Estimated by a model fitted to DFT

Pd2B(101)/nickel(II) sulfide (11-20) interface by ML-r2SCAN+rVV10 => work per unit area to separate the interface into two free surfaces 1.62 J/m²
R-3 TiNb3O6(10-11) on I-42d MgGeP2(110) by ML-r2SCAN+rVV10 => work per unit area to separate the interface into two free surfaces 1.22 J/m²
tungsten ditelluride (001)/vanadium(110) interface by ML-r2SCAN+rVV10 => work per unit area to separate the interface into two free surfaces 1.81 J/m²
P63/mcm Zr5Al3C(0001) on Im-3m Li(111) by ML-r2SCAN+rVV10 => work per unit area to separate the interface into two free surfaces 1.94 J/m²
tantalum triselenide (10-1)/titanium aluminum carbide 312 (0001) interface by ML-r2SCAN+rVV10 => work per unit area to separate the interface into two free surfaces 2.72 J/m²
cubic boron nitride (110)/potassium oxide (110) interface by ML-r2SCAN+rVV10 => work per unit area to separate the interface into two free surfaces 0.72 J/m²
IrGe(001)/zirconium nitride (100) interface by ML-r2SCAN+rVV10 => work per unit area to separate the interface into two free surfaces 2.08 J/m²
beryllium fluoride (10-10)/Ca3PN(110) interface by ML-r2SCAN+rVV10 => work per unit area to separate the interface into two free surfaces 0.93 J/m²
P-3m1 SrZn2P2(10-11) on I-42d AgAlS2(110) by ML-r2SCAN+rVV10 => work per unit area to separate the interface into two free surfaces 0.53 J/m²
Pb(001) on CaWO4(001) (scheelite structure) by ML-r2SCAN+rVV10 (remark: this method failed a lab check: a work of adhesion's change between two substrates) => reversible work per unit area to separate the interface into two free surfaces 0.33 J/m²
dicalcium silicate (100)/yttrium oxyfluoride (01-12) interface by ML-r2SCAN+rVV10 => work per unit area to separate the interface into two free surfaces 0.81 J/m²
thorium(111)/ZrCoBi(100) interface by ML-r2SCAN+rVV10 (remark: this method failed a lab check: work of separation) => work per unit area to separate the interface into two free surfaces 2.52 J/m²
Fd-3m YNi2(110) on I41/a SrMoO4(112) by ML-r2SCAN+rVV10 (remark: this method failed a lab check: work of separation) => work per unit area to separate the interface into two free surfaces 1.54 J/m²
I4/mmm SrGa4(112) on Pa-3 PtAs2(100) by ML-r2SCAN+rVV10 (remark: this method failed a lab check: work of separation) => work per unit area to separate the interface into two free surfaces 1.72 J/m²
rhodium(001)/ζ-Fe2N-type ditungsten carbide (111) by ML-r2SCAN+rVV10 (remark: this method has passed no lab check, and failed one on pairs that react) => reversible work per unit area to separate the interface into two free surfaces 4.93 J/m²
palladium(100)/palladium monotelluride (10-10) interface by ML-r2SCAN+rVV10 => work per unit area to separate the interface into two free surfaces 2.51 J/m²
Zr9S2(001)/titanium monoselenide (10-10) interface by ML-r2SCAN+rVV10 => work per unit area to separate the interface into two free surfaces 2.38 J/m²
copper diselenide (010)/tin(110) interface by ML-r2SCAN+rVV10 => work per unit area to separate the interface into two free surfaces 0.76 J/m²
cesium hexafluorogermanate (111)/strontium manganite (111) interface by ML-r2SCAN+rVV10 => work per unit area to separate the interface into two free surfaces 0.45 J/m²
R-3m PdCoO2(01-12) on Pm-3m SrMg(110) by ML-r2SCAN+rVV10 => work per unit area to separate the interface into two free surfaces 2.49 J/m²
Pm-3m ThTe(110) on Pmmn Ag3Sn(100) by ML-r2SCAN+rVV10 => work per unit area to separate the interface into two free surfaces 1.52 J/m²
I4/mcm Cr5B3(001) on R-3m NaN3(01-12) by ML-r2SCAN+rVV10 (remark: this method failed a lab check: work of separation) => work per unit area to separate the interface into two free surfaces 1.07 J/m²
ZrW2(110)/ZrPtGe(100) interface by ML-r2SCAN+rVV10 => work per unit area to separate the interface into two free surfaces 4.33 J/m²
B13C2(01-12)/Ba3As2O8(0001) interface by ML-r2SCAN+rVV10 (remark: this method failed a lab check: work of separation) => work per unit area to separate the interface into two free surfaces 0.9 J/m²